Estimates for ideal, clean interfaces

* Ti5Si3(10-10)/Cs2TeCl6(110) stack: ML-estimated r2SCAN+rVV10 (remark: this method failed a lab check: work of separation) work per unit area to separate the interface into two free surfaces 2.74 J/m²
* VSi2(0001)/Pd(001) interface: ML-estimated r2SCAN+rVV10 (remark: this method has passed no lab check, and failed one on pairs that react) reversible work per unit area to separate the interface into two free surfaces 4.54 J/m²
* PtSn2(111)/MgBe2N2(0001) stack: ML-estimated r2SCAN+rVV10 (remark: this method failed a lab check: work of separation) work per unit area to separate the interface into two free surfaces 0.39 J/m²
* Fe3Al(100)/Fe2B(101) stack: ML-estimated r2SCAN+rVV10 work per unit area to separate the interface into two free surfaces 4.65 J/m²
* P6/mmm TaB2(0001) on Cmce KO(111): ML-estimated r2SCAN+rVV10 (remark: this method failed a lab check: work of separation) work per unit area to separate the interface into two free surfaces 0.75 J/m²
* AlTi4N3(0001)/Ti2GaN(10-11) stack: ML-estimated r2SCAN+rVV10 work per unit area to separate the interface into two free surfaces 4.14 J/m²
* SnSe(100) (Pnma)/Pr2O2Te(101) stack: ML-estimated r2SCAN+rVV10 work per unit area to separate the interface into two free surfaces 0.59 J/m²
* YNiSb(110)/ScNiBi(110) stack: ML-estimated r2SCAN+rVV10 work per unit area to separate the interface into two free surfaces 3.1 J/m²
* GdNbO4(010)/Bi2O2Te(101) stack: ML-estimated r2SCAN+rVV10 work per unit area to separate the interface into two free surfaces 0.38 J/m²
* SnO2(100)/KDyS2(10-11) stack: ML-estimated r2SCAN+rVV10 work per unit area to separate the interface into two free surfaces 0.7 J/m²
* MoSi2(001)/ZnSe(100) stack: ML-estimated r2SCAN+rVV10 (remark: this method failed a lab check: work of separation) work per unit area to separate the interface into two free surfaces 0.94 J/m²
* Fm-3m Rb2O(111) on Fm-3m GeTe(110): ML-estimated r2SCAN+rVV10 work per unit area to separate the interface into two free surfaces 0.41 J/m²
* ZrSiSe(001)/Ba3GeO(010) stack: ML-estimated r2SCAN+rVV10 (remark: this method failed a lab check: work of separation) work per unit area to separate the interface into two free surfaces 0.8 J/m²
* P63/mmc Hf(10-11) on Fm-3m DyH2(111): ML-estimated r2SCAN+rVV10 work per unit area to separate the interface into two free surfaces 2.15 J/m²
* MoSi-terminated Mo3Si(001)/Pt3Sn(111) interface: ML-estimated r2SCAN+rVV10 (remark: this method has passed no lab check, and failed one on pairs that react) reversible work per unit area to separate the interface into two free surfaces 3.73 J/m²
* LaScO3(100)/LaInO3(100) stack: ML-estimated r2SCAN+rVV10 work per unit area to separate the interface into two free surfaces 2.78 J/m²
* Al-terminated Ti2AlC(0001)/Ru(0001) interface: ML-estimated r2SCAN+rVV10 (remark: this method has passed no lab check, and failed one on pairs that react) reversible work per unit area to separate the interface into two free surfaces 4.56 J/m²
* CoAl(100)/CdCl2(0001) stack: ML-estimated r2SCAN+rVV10 (remark: this method failed a lab check: work of separation) work per unit area to separate the interface into two free surfaces 1.31 J/m²
* Cu(111)/cubic CdSe(110) stack: ML-estimated r2SCAN+rVV10 (remark: this method failed a lab check: work of separation) work per unit area to separate the interface into two free surfaces 1.18 J/m²
* Ca4P2O(001)/BaBr2(100) stack: ML-estimated r2SCAN+rVV10 work per unit area to separate the interface into two free surfaces 0.32 J/m²
* Pnma Ni2Ge(101) on P42/mnm IrO2(100): ML-estimated r2SCAN+rVV10 work per unit area to separate the interface into two free surfaces 2.32 J/m²
* Cmcm NbB(010) on Pnma MgB4(101): ML-estimated r2SCAN+rVV10 (remark: this method failed a lab check: work of separation) work per unit area to separate the interface into two free surfaces 3.31 J/m²
* Be(0001)/NaHF2(01-12) stack: ML-estimated r2SCAN+rVV10 (remark: this method failed a lab check: work of separation) work per unit area to separate the interface into two free surfaces 0.32 J/m²
* Pm-3m CoAl(110) on P63/mmc CaIn2P2(0001): ML-estimated r2SCAN+rVV10 (remark: this method failed a lab check: work of separation) work per unit area to separate the interface into two free surfaces 2.3 J/m²
* ZrTe3(001)/MoO3(100) stack: ML-estimated r2SCAN+rVV10 (remark: this method failed a lab check: work of separation) work per unit area to separate the interface into two free surfaces 0.3 J/m²
* β-silicon nitride-structured Si3N4(0001)/Ca(111) interface: ML-estimated r2SCAN+rVV10 (remark: this method failed its lab check) reversible work per unit area to separate the interface into two free surfaces 2.42 J/m²
* IrGe4(0001)/SrMg2N2(0001) stack: ML-estimated r2SCAN+rVV10 (remark: this method failed a lab check: work of separation) work per unit area to separate the interface into two free surfaces 1.77 J/m²
* Ti3B4(001)/Ti4O5(100) stack: ML-estimated r2SCAN+rVV10 work per unit area to separate the interface into two free surfaces 2.58 J/m²
* Nb2O5(100)/Pt(001) interface: ML-estimated r2SCAN+rVV10 (remark: this method failed a lab check: a work of adhesion's change between two substrates) reversible work per unit area to separate the interface into two free surfaces 1.24 J/m²
* Ag(111) on Pd2Si(0001) (Fe2P structure): ML-estimated r2SCAN+rVV10 (remark: this method has passed no lab check, and failed one on pairs that react) reversible work per unit area to separate the interface into two free surfaces 2.29 J/m²
* Zr(10-10)/SnO2(110) stack: ML-estimated r2SCAN+rVV10 (remark: this method failed a lab check: work of separation) work per unit area to separate the interface into two free surfaces 3.61 J/m²
* R-3m CaGa2As2(10-14) on Immm RbO(011): ML-estimated r2SCAN+rVV10 work per unit area to separate the interface into two free surfaces 0.38 J/m²